These calculated values have been blurred a little, so none is exact.

The table lists the approximate DFT (r2SCAN) shift of the band offsets (AlN less GaN) for the AlN/GaN(0001) heterojunction with an interfacial P_N defect (0.71×10¹⁴ per cm²) as -0.1 eV.
The value we adopt for the approximate hybrid DFT (HSE06) metastable transition level below conduction band (-1/-2) of germanium at the yttrium position paired with germanium at the yttrium position (Ge_Y–Ge_Y) in cubic yttrium sesquioxide (Ia-3) is 2.12 eV.
Q: What is the approximate hybrid DFT (HSE06) energy relative to the main interface site (in place of Ga, in the first atomic layer of GaAs) for Sc_Al or Sc_Ga at the Al0.25Ga0.75As/GaAs(001) interface (1.56×10¹⁴ per cm²)? A: about 0.0 eV.
For the Li(110)/β-NaFeO2-type MgSiN2(100) interface, the electron barrier at the approximate r2SCAN+rVV10 with HSE06 band edges level of theory is 2.7 eV.
The approximate r2SCAN+rVV10 with HSE06 band edges data give the hole barrier for a fcc Pd(100) contact on cubic ScNiBi(100) (remark: this method failed a lab check: a barrier's change between two metals on one substrate) as -0.2 eV.
With the approximate DFT (r2SCAN) functional, the segregation energy (from the interior of GaN) for Fe in place of Al or Ga at the interface of Al0.25Ga0.75N on GaN(0001) (2.85×10¹⁴ per cm²) works out to -0.07 eV.
The valence offset (film less substrate) obtained with approximate r2SCAN+rVV10 with HSE06 band edges for cubic CdS(110) deposited on orthorhombic Sc2Te3(001) is about -1.99 eV.
As for Re migration by the vacancy mechanism in Mo (Im-3m, bcc, on Mo's site, paired with a vacancy of Mo), the solute-vacancy binding energy (positive if they attract) with approximate DFT (r2SCAN) comes out at 0.3 eV.
For the binding energy (positive if they attract) (between neutral defects) of hydrogen in an interstitial position paired with a germanium vacancy defect (H_i–v_Ge) in zinc-blende Si0.5Ge0.5 (an ordered alloy) (remark: v_Ge–H_i(0) can rearrange into a lower defect; v_Ge(0) can rearrange into a lower defect), approximate hybrid DFT (HSE06) yields about 2.30 eV.
At the approximate hybrid DFT (HSE06) level, the transition level below conduction band (+1/0) for phosphorus at the carbon position paired with boron at the silicon position (P_C–B_Si) in 4H-carborundum (P63mc) (remark: B_Si–P_C(+1) can rearrange into a lower defect; B_Si–P_C(0) can rearrange into a lower defect; at or just beyond a band edge in HSE06) is 3.6 eV.
With approximate r2SCAN (VASP, unrelaxed, k points: 2), the segregation energy from the bulk for the As-for-Si substitution in layer 1 of a-Mo0.33Si0.67/Si interface sample 1 (site 2, NN: 2 Mo + 3 Si) is -0.4 eV.
If you need the unrelaxed work of separation for a crystalline Ta3ZrC4/amorphous ZrO2 stack, interfacial oxygen 2 nm⁻² (remark: a learned potential made the glass), approximate DFT (r2SCAN) gives about 4.37 J/m².
